Surrogate-model predictions for real and hypothetical materials

Calculations on Ba2CaMgP2O (Pc) with ML-r2SCAN+rVV10 yield a shear modulus of 32 GPa.